{"compound": "NaCaAs3O9(10-17) slab", "space_group": "R3, no. 146", "method": "ML-r²SCAN+rVV10", "IP [eV]": 7.1}
{"compound": "ordered Ga1.5Al0.5O3(111) slab", "space_group": "Ia-3, no. 206", "method": "ML-r2SCAN meta-GGA", "IP [eV]": 7.0}
{"compound": "Y3BS6(110) slab", "space_group": "Cmc21, no. 36", "method": "ML-r2SCAN meta-GGA", "IP [eV]": 5.7}
{"compound": "Cs5KIn2P2As2", "space_group": "C2", "system": "(001) surface", "method": "ML-r²SCAN+rVV10", "IP [eV]": 2.0}
{"compound": "sodium bismuth disulfide (NaBiS2)", "space_group": "Pbca, no. 61", "system": "(001) slab", "method": "ML-r2SCAN meta-GGA", "IP [eV]": 5.3}
{"compound": "Sr2SnO2S2(001) slab", "space_group": "I4/mmm, no. 139", "method": "ML-r²SCAN+rVV10", "IP [eV]": 5.7}
{"compound": "CsBaCl3", "space_group": "P63/mmc", "system": "(10-10) surface", "method": "ML-r2SCAN meta-GGA", "IP [eV]": 6.5}
{"compound": "InAlSnO4(100) slab", "space_group": "P21/c, no. 14", "method": "ML-r2SCAN meta-GGA", "IP [eV]": 5.5}
{"compound": "ZrV3O9(011) slab", "space_group": "P21, no. 4", "method": "ML-r²SCAN+U", "IP [eV]": 6.8}
{"compound": "Ca(HSO4)2(11-2) slab", "space_group": "P21/c, no. 14", "method": "ML-r²SCAN+U+rVV10", "IP [eV]": 8.0}
{"compound": "CeMnON(110) slab", "space_group": "Pmc21, no. 26", "method": "ML-r²SCAN+U", "IP [eV]": 2.9}
{"compound": "Na5V3F14", "space_group": "Cccm", "system": "(111) surface", "method": "ML-r2SCAN meta-GGA", "IP [eV]": 4.2}
{"compound": "CaBeO2", "space_group": "Pna21", "system": "(100) surface", "method": "ML-r2SCAN meta-GGA", "IP [eV]": 4.6}
{"compound": "gallium sesquioxide (Ga2O3)", "space_group": "R-3c, no. 167", "system": "(01-12) slab", "method": "ML-r2SCAN meta-GGA", "IP [eV]": 6.9}
{"compound": "Na4WO5(100) slab", "space_group": "C2/m, no. 12", "method": "ML-r2SCAN meta-GGA", "IP [eV]": 4.0}
{"compound": "KBa4As3(211) slab", "space_group": "Im-3m, no. 229", "method": "ML-r2SCAN meta-GGA", "IP [eV]": 2.3}
{"compound": "LiCaMgSiN3(11-2) slab", "space_group": "C2/m, no. 12", "method": "ML-r2SCAN meta-GGA", "IP [eV]": 3.6}
{"compound": "Bi2GaAsSe6(0001) slab", "space_group": "R-3, no. 148", "method": "ML-r²SCAN+rVV10", "IP [eV]": 5.8}
{"compound": "K2BeGeTe4", "space_group": "I-42m", "system": "(111) surface", "method": "ML-r²SCAN+rVV10", "IP [eV]": 4.6}
{"compound": "TiNb3O6(0001) slab", "space_group": "P6322, no. 182", "method": "ML-r2SCAN meta-GGA", "IP [eV]": 3.3}
{"compound": "TlIn2AlAs4", "space_group": "I-4", "system": "(100) surface", "method": "ML-r2SCAN meta-GGA", "IP [eV]": 5.1}
{"compound": "Mg6PdO8(100) slab", "space_group": "P4332, no. 212", "method": "ML-r2SCAN meta-GGA", "IP [eV]": 5.4}
{"compound": "IrGeTe3", "space_group": "R-3", "system": "(0001) surface", "method": "ML-r²SCAN+rVV10", "IP [eV]": 5.0}
{"compound": "ZnInBSe4(100) slab", "space_group": "I-4, no. 82", "method": "ML-r²SCAN+rVV10", "IP [eV]": 5.9}
{"compound": "Rb3La3HfS8(12-1) slab", "space_group": "P1, no. 1", "method": "ML-r²SCAN+rVV10", "IP [eV]": 4.8}
{"compound": "Sc2CdSe4(001) slab", "space_group": "I-4m2, no. 119", "method": "ML-r2SCAN meta-GGA", "IP [eV]": 5.9}
{"compound": "HfGeO4", "space_group": "Cmmm", "system": "(010) surface", "method": "ML-r2SCAN meta-GGA", "IP [eV]": 7.8}
{"compound": "Na3Mg2TaO6(110) slab", "space_group": "C2/m, no. 12", "method": "ML-r2SCAN meta-GGA", "IP [eV]": 4.6}
{"compound": "B2 potassium iodide(100) slab", "method": "ML-r2SCAN meta-GGA", "IP [eV]": 5.8}
{"compound": "Na2HgSnTe4(001) slab", "space_group": "I-42m, no. 121", "method": "ML-r²SCAN+rVV10", "IP [eV]": 4.6}
{"compound": "baria (BaO)", "space_group": "Amm2, no. 38", "system": "(101) slab", "method": "ML-r2SCAN meta-GGA", "IP [eV]": 2.9}
{"compound": "C9H12INO3(001) slab", "space_group": "P21, no. 4", "method": "ML-r2SCAN meta-GGA", "IP [eV]": 5.6}